A fitted model's guesses for real and hypothetical materials (not simulated directly)

ordered BeGe0.5Si0.5P2 (space group I-4), As_Si by ML-HSE (remark: further charges may be stable) → (+/0) defect level above the top of the valence band 1.46 eV